CaYbI2Br2 (space group P21) by ML-r2SCAN+rVV10 => bulk modulus 21.6 GPa